ML estimates for real and hypothetical materials

* HfZrBeSe (hafnium zirconium beryllium selenide) (P3̄m1): ML-r2SCAN meta-GGA plasma frequency 2.72 eV
* BaSbO₂I (Cmcm), barium vacancy (V_{Ba}): ML-HSE06 hybrid DFT (remark: further charges may be stable) transition level above valence band (0/-1) 0.53 eV
* SrTe (100) [Fm3̄m]/TiH₂ (101) [I4/mmm]: ML-r²SCAN+rVV10 (remark: this method failed a lab check) work of separation 0.69 J/m²
* amorphous Al45Ta30Si25 oxide: ML-r²SCAN+rVV10 (remark: a learned potential made the glass) Young's modulus 94 GPa
* AgPrO₂ (silver praseodymium oxide) (P2₁/c), substitutional zirconium on the praseodymium site (Zr_{Pr}): ML-r²SCAN with HSE06 band edges (remark: further charges may be stable; 4f levels left out) transition level above valence band (+1/0) 2.52 eV
* polonium (Im3̄m), Cr at infinite dilution: ML-r2SCAN meta-GGA heat of solution from its element -0.10 eV
* C₁₂Br₁₀FP₃O (P2₁): ML-r²SCAN+rVV10 hole mass 6.2 m_e
* Ge₀.₅₃₁₂₅Si₀.₄₆₈₇₅–InAs heterointerface grown on Ge(001): ML-HSE06 + SOC (remark: this method failed a lab check) hole barrier from the first layer into the second -0.09 eV
* ZrTi₃Mn₄O₁₂ (zirconium titanium manganese oxide) (C2/c): ML-r2SCAN meta-GGA electron effective mass 3.6 m_e
* a-La₀.₅₁Si₀.₄₉O₁.₅₉₃N₀.₁₀₂: ML-r2SCAN meta-GGA (remark: a learned potential made the glass) estimated gap with tail states 4.00 eV
* Sb₂Te₃ (0001) [R3̄m]/CsPbF₃ (110) [Pm3̄m]: ML-r²SCAN+rVV10 (remark: this method failed a lab check) work of separation 0.22 J/m²
* Cs₄Cr₄Pt₆SeS₁₃(101̄0) (P6₃mc): ML-r²SCAN+rVV10 surface energy 0.49 J/m2